A fitted model's guesses for materials that may not exist (not first-principles results).

According to ML-r2SCAN, dihafnium selenide (P63/mmc) has a luminous transmittance T_lum for a 10 nm thin film of 26.4 %.
At the ML-r2SCAN level, SrCuIn5 (P4/mmm) shows an ε″ (interband, 1.25 eV) of 39.0.
According to ML-r2SCAN, Pd2NiGa (Cmcm) has an interband ε_2 averaged over 800–2500 nm of 41.2.
At the ML-r2SCAN + spin-orbit coupling level, Ra2CrO5 (C2/m) shows an E_g (r2SCAN+SOC) of 1.23 eV.
At the ML-r2SCAN level, Sr3Ag4Sn4 (Immm) shows a DOS at the Fermi level (SOC included) of 0.442 per eV per atom.
According to ML-r2SCAN+rVV10 and r2SCAN, AgZn2ScTe4 (I-42m) has a binding energy E_pol of a hole polaron of 17.1 meV.
According to ML-r2SCAN+U and HSE06, Mg2InSbO6 (R3) has an energy harvesting figure of merit in the optimum orientation of 2.10 GPa.
According to ML-HSE06, AgAlSiTe4 (I-4) has a R (below E_g) of 0.227.
At the ML-r2SCAN+U shifted to the HSE06 gap level, Ca3ZnTiO6 (C2/c) shows a theoretical maximum power conversion efficiency of a 0.5 μm thick solar cell from direct absorption of 0.0 %.
At the ML-r2SCAN level, CuCO2N3 (F222) shows an atomisation energy per atom of 4.60 eV/atom.
According to ML-r2SCAN shifted to the HSE06 gap, YLu3MgCu6O10 (P1) has a double refraction at long wavelengths of 0.152.
According to ML-r2SCAN, Zr2AgAu (P4mm) has a bulk modulus of elasticity of 127 GPa.
At the ML-r2SCAN+rVV10 level, RbBaBi (P4/nmm) shows a predicted direct gap E_g^dir of 0.86 eV.
According to ML-r2SCAN+rVV10, a P212121 BaSiO3(001)/Fm-3m NiO(100) junction has a d_min (film–substrate) of 2.09 Å.
At the ML-r2SCAN+rVV10 and r2SCAN level, AgAlSnSe4 (I-4) shows a binding energy E_pol of a hole polaron of 21.8 meV.
At the ML-r2SCAN level, TcFe5Al4 (P4/mmm) shows an ε″ (interband, 1.25 eV) of 35.2.
According to ML-r2SCAN, Sc2CaTi (P4/mmm) has an elastic constant C33 of 62 GPa.
According to ML-r2SCAN+rVV10 with HSE06 band edges, Pnma Sb2Se3(101) on a P63mc ZnO(10-10) substrate has a conduction-band edge of Sb2Se3 above that of ZnO of 0.09 eV.
At the ML-r2SCAN level, Rb2CoTe3O12 (R-3m) shows a net magnetization of 0.070 μ_B/atom.
At the ML-r2SCAN level, La6AgZn3 (P21/m) shows an ε″ (interband, 1.25 eV) of 38.7.
According to ML-r2SCAN shifted to the HSE06 gap, KCa11ScAg2O15 (Cmcm) has a refractive index extrapolated to infinite wavelength of 2.03.
According to ML-r2SCAN, Ca5Cu2As3Ir5 (Fmmm) has a real permittivity ε′ at 633 nm of 0.7.
According to ML-r2SCAN+rVV10 with HSE06 band edges, a Cmcm NiB(010)/I41/a ZrGeO4(112) stack, lattice match 2 (remark: this method failed a lab check) has a Schottky barrier to the valence band of 3.36 eV.
According to ML-r2SCAN+rVV10, Y3AsP2 (Immm) has a Poisson ratio (ν) of 0.210.
At the ML-r2SCAN and HSE06 level, CrCuAg6Br2F9 (C2) shows a birefringence Δn of 0.110.
According to ML-r2SCAN, ordered LaPdBGa0.5Al0.5 (P-4m2) has a bulk modulus of elasticity of 98 GPa.
At the ML-r2SCAN+rVV10 shifted to the HSE06 gap level, C15H17F2ClO2 (P21) shows a double refraction at long wavelengths of 0.135.
According to ML-r2SCAN shifted to the HSE06 gap, Cs3CuHgI3F14 (Pc) has a refractive index at 589 nm for light polarized along c of 1.64.
At the ML-r2SCAN+rVV10 level, C18H21O6P (P1) shows a predicted derivative of the band gap with respect to ln V of 0.93 eV.
According to ML-r2SCAN, CNiSb (F-43m) has an E_ZPE of 56.1 meV/atom.
According to ML-r2SCAN, Sc2Pt4Cu3 (C2/m) has a luminous transmittance T_lum for a 10 nm thin film of 22.6 %.
At the ML-r2SCAN+rVV10 level, a Pm-3m ScAl3(100)/Im-3m W(110) junction shows a d_min (film–substrate) of 2.61 Å.